Approximate values: calculated results with some random noise added.

For a crystalline WAlC2 gate electrode on a-ZrO2, with 7 O/nm² at the interface (remark: a learned potential made the glass), the approximate r2SCAN work of adhesion Wad for rigid separation is 3.34 J m⁻².
For the metastable (2-/3-) level relative to the valence band maximum for Ge on Si's site next to interstitial H in β-Si3N4 (P63/m) (remark: some electrons of Ge_Si–H_i(-3) may be the host's own), the approximate r2SCAN value is about 4.92 eV.
Next is F (interstitial) at the boundary between the Si0.5Ge0.5 layer and the underlying Si(111) (incorporated dose: 1.95x10^14 at/cm2) (remark: the alloy is an ordered stand-in), where approximate r2SCAN puts the interface segregation energy E_seg with respect to bulk Si at about -0.05 eV.
The approximate HSE06 value of the barrier to long-range migration in three dimensions for diffusion of interstitial B in magnesium oxide (Fm-3m, cubic, rock-salt, singly negative, unpaired electrons: 2) is 2.99 eV.
The predicted complex binding energy for Fermi level at the valence band maximum (positive if bound) for Mg on Zn's site next to N on O's site in InGaZnO4 (P2/m, an ordered alloy) (remark: Mg_Zn–N_O(+5) has rearranged away from the named sites; Mg_Zn–N_O(+5) may not be converged; N_O(+5) may not be converged), using approximate HSE06, is about -0.46 eV.
Modelling Cl on S's site next to N on S's site in 2H-WS2 (P63/mmc) with approximate HSE06, one finds that the complex binding energy for neutral pair from neutral constituents (positive if bound) is about 1.19 eV.
Using approximate r2SCAN, we find that the interface segregation energy E_seg with respect to bulk Si for Cu (interstitial) at the boundary between the Si0.75Ge0.25 layer and the underlying Si(110) (incorporated dose: 0.6x10^14 at/cm2) (remark: the alloy is an ordered stand-in) is -0.04 eV.
Approximate r2SCAN (4+/3+) level relative to the valence band maximum for a complex of La at the Zr position and N at the O position in monoclinic zirconia (remark: the host may rearrange around La_Zr–N_O(+4)): 0.2 eV.
We report the approximate r2SCAN+rVV10 ideal work of separation (W_sep) for hexagonal NbSe2 (0001) on a cubic Si (111) substrate (remark: this method failed a lab check: work of separation) as 1.22 J m⁻².
